compound	space group	method	λ_dip (reflectance) [nm]
Pd2SnY5	No. 140	ML-r²SCAN	421
Ba2PdRh2Ti4W	No. 31	ML-r²SCAN	489
CuAu2S4	Fd-3m	ML-r²SCAN	474
Ca2In3Pd	No. 25	ML-r²SCAN	443